Q: What does ML-DFT (r2SCAN) give for Hf6Nb4Te15 in No. 167?
A: The G is 34 GPa.

Q: What does ML-DFT (r2SCAN) give for MnPd3Sn in No. 15?
A: The ΔHf is -0.5 eV atom⁻¹.

Task: estimate the ML-DFT (r2SCAN) result for a stack with a mixed oxide of protactinium (75%) and tungsten (25%) between amorphous SiO2 and amorphous HfO2 (remark: a learned potential made the glass; this method failed a lab check; the HfO2 is largely crystalline).
Answer: ΔVt -0.24 V

Q: What does ML-DFT (r2SCAN) give for a neutral As vacancy in Na3Ag3As2 in R-3m (As-rich)?
A: The formation energy is 2.4 eV.

Q: What does ML-r²SCAN+rVV10 with HSE06 band edges give for the Pm-3n Nb3Pt(100)/I4/mmm Ca4P2O(001) interface (remark: this method failed a lab check)?
A: The n-type SBH is 0.3 eV.

Task: estimate the ML-r²SCAN+U+rVV10 result for Li2Mn3Cd10Br24Cl5 in No. 8.
Answer: effective mass (holes) 4 m_0

Q: What does ML-DFT (r2SCAN) give for Ba2Be2Al2O7 in No. 149 (at 300 K)?
A: The lattice thermal conductivity κ_pure of isotopically pure material is 5 W m⁻¹ K⁻¹.

Task: estimate the ML-r²SCAN+rVV10 result for RaMg2Se3 in Immm.
Answer: predicted band gap Eg 2.2 eV

Task: estimate the ML-hybrid DFT (HSE06) result for a (110)-oriented surface of Ca5Ge2As6 in No. 55 (from the bulk band edges).
Answer: VBM depth below vacuum 2.5 eV

Task: estimate the ML-r²SCAN+rVV10 result for P4/mmm TiAlN2(001) [rock salt (100)] covered by I4/mmm titanium trialuminide (112) (remark: this method failed a lab check).
Answer: work of separation 2.5 J m-2

Task: estimate the ML-DFT (r2SCAN) result for Zn2InFeO5 in P63/mmc.
Answer: average lattice thermal conductivity κL at 300 K without isotope scattering (Boltzmann transport equation, r2SCAN) 23 W m⁻¹ K⁻¹

Task: estimate the ML-DFT (r2SCAN) result for Sr3Ru2O9 in No. 167.
Answer: predicted band gap Eg 0.0 eV